A fitted model's guesses

ML-r2SCAN with HSE06's shift run on amorphous (SiO2)0.75(P2O5)0.25 (remark: a learned potential made the glass; this method failed a lab check) finished: estimated Tauc gap energy ET = 7.69 eV
ML-r2SCAN with HSE06's shift run on amorphous Ga34Ge33Ti21Ni12 oxide (remark: a learned potential made the glass; this method failed a lab check) finished: estimated Tauc gap energy ET = 4.32 eV
ML-r2SCAN with HSE06's shift run on amorphous As54S46 (at.%) (remark: a learned potential made the glass; this method failed a lab check) finished: estimated Tauc gap energy ET = 1.68 eV
ML-r2SCAN with HSE06's shift run on amorphous (SrO)0.6(MgO)0.27(HfO2)0.13 (remark: a learned potential made the glass; this method failed a lab check) finished: estimated Tauc gap energy ET = 4.39 eV
ML-r2SCAN with HSE06's shift run on amorphous Ge33Sb7Te60 (at.%) (remark: a learned potential made the glass; this method failed a lab check) finished: estimated Tauc gap energy ET = 0.44 eV
ML-r2SCAN with HSE06's shift run on amorphous (In2O3)0.546(GeO2)0.319(Sc2O3)0.134 (remark: a learned potential made the glass; this method failed a lab check) finished: estimated Tauc gap energy ET = 2.79 eV
ML-r2SCAN with HSE06's shift run on amorphous (Al2O3)0.37(TiO2)0.466(SiO2)0.164 (remark: a learned potential made the glass; this method failed a lab check) finished: estimated Tauc gap energy ET = 4.33 eV
ML-r2SCAN with HSE06's shift run on amorphous Hf52Zr40Mo8 oxide (remark: a learned potential made the glass; this method failed a lab check) finished: estimated Tauc gap energy ET = 4.18 eV
ML-r2SCAN with HSE06's shift run on amorphous (TiO2)0.75(Ta2O5)0.238(Nb2O5)0.013 (remark: a learned potential made the glass; this method failed a lab check) finished: estimated Tauc gap energy ET = 4.17 eV
ML-r2SCAN with HSE06's shift run on amorphous Ge95Sr5 oxide (remark: a learned potential made the glass; this method failed a lab check) finished: estimated Tauc gap energy ET = 4.64 eV
ML-r2SCAN with HSE06's shift run on amorphous Ge0.6Ca0.4O0.64N0.64 (remark: a learned potential made the glass; this method failed a lab check) finished: estimated Tauc gap energy ET = 3.58 eV
ML-r2SCAN with HSE06's shift run on amorphous Sn58S31Hf11 oxide (remark: a learned potential made the glass; this method failed a lab check) finished: estimated Tauc gap energy ET = 3.53 eV
ML-r2SCAN with HSE06's shift run on amorphous Zr0.77Ti0.2Hf0.03O0.651N0.899 (remark: a learned potential made the glass; this method failed a lab check) finished: estimated Tauc gap energy ET = 2.85 eV
ML-r2SCAN with HSE06's shift run on amorphous (SnO2)0.907(In2O3)0.049(Ga2O3)0.044 (remark: a learned potential made the glass; this method failed a lab check) finished: estimated Tauc gap energy ET = 2.20 eV
ML-r2SCAN with HSE06's shift run on amorphous Si56B26Al18 oxide (remark: a learned potential made the glass; this method failed a lab check) finished: estimated Tauc gap energy ET = 7.35 eV
ML-r2SCAN with HSE06's shift run on amorphous Pb7Ge5Se82S6 (at.%) (remark: a learned potential made the glass; this method failed a lab check) finished: estimated Tauc gap energy ET = 1.34 eV
ML-r2SCAN with HSE06's shift run on amorphous PO0.172N1.552 (remark: a learned potential made the glass; this method failed a lab check) finished: estimated Tauc gap energy ET = 5.07 eV
ML-r2SCAN with HSE06's shift run on amorphous Sb42Ge7Se51 (remark: a learned potential made the glass; this method failed a lab check) finished: estimated Tauc gap energy ET = 0.96 eV
ML-r2SCAN with HSE06's shift run on amorphous P87B13 oxide (remark: a learned potential made the glass; this method failed a lab check) finished: estimated Tauc gap energy ET = 7.35 eV
ML-r2SCAN with HSE06's shift run on amorphous Y59La23Si18 oxide (remark: a learned potential made the glass; this method failed a lab check) finished: estimated Tauc gap energy ET = 5.53 eV
ML-r2SCAN with HSE06's shift run on amorphous Li46Se38S16 (at.%) (remark: a learned potential made the glass; this method failed a lab check) finished: estimated Tauc gap energy ET = 2.32 eV
ML-r2SCAN with HSE06's shift run on amorphous (HfO2)0.621(Nb2O5)0.214(Ta2O5)0.166 (remark: a learned potential made the glass; this method failed a lab check) finished: estimated Tauc gap energy ET = 4.40 eV
ML-r2SCAN with HSE06's shift run on amorphous As9Te91 (at.%) (remark: a learned potential made the glass; this method failed a lab check) finished: estimated Tauc gap energy ET = 0.50 eV
ML-r2SCAN with HSE06's shift run on amorphous (Bi2O3)0.471(TiO2)0.529 (remark: a learned potential made the glass; this method failed a lab check) finished: estimated Tauc gap energy ET = 3.50 eV
ML-r2SCAN with HSE06's shift run on amorphous (GeO2)0.719(Nb2O5)0.198(TiO2)0.084 (remark: a learned potential made the glass; this method failed a lab check) finished: estimated Tauc gap energy ET = 4.66 eV
ML-r2SCAN with HSE06's shift run on amorphous (Na2O)0.31(SiO2)0.45(B2O3)0.14(Nb2O5)0.101 (remark: a learned potential made the glass; this method failed a lab check) finished: estimated Tauc gap energy ET = 4.78 eV
ML-r2SCAN with HSE06's shift run on amorphous Ge64Si12Te24 (at.%) (remark: a learned potential made the glass; this method failed a lab check) finished: estimated Tauc gap energy ET = 0.47 eV
ML-r2SCAN with HSE06's shift run on amorphous La53Hf32Al15 oxynitride with 25% N (remark: a learned potential made the glass; this method failed a lab check) finished: estimated Tauc gap energy ET = 3.65 eV
ML-r2SCAN with HSE06's shift run on amorphous (HfO2)0.582(Al2O3)0.234(Nb2O5)0.149(Sc2O3)0.035 (remark: a learned potential made the glass; this method failed a lab check) finished: estimated Tauc gap energy ET = 4.43 eV
ML-r2SCAN with HSE06's shift run on amorphous Sn18B51P31 (at.%) (remark: a learned potential made the glass; this method failed a lab check) finished: estimated Tauc gap energy ET = 1.57 eV
ML-r2SCAN with HSE06's shift run on amorphous (Ta2O5)0.52(SiO2)0.374(Al2O3)0.106 (remark: a learned potential made the glass; this method failed a lab check) finished: estimated Tauc gap energy ET = 4.87 eV
ML-r2SCAN with HSE06's shift run on amorphous Al0.39Si0.35Hf0.13Zr0.13O1.018N0.525 (remark: a learned potential made the glass; this method failed a lab check) finished: estimated Tauc gap energy ET = 4.07 eV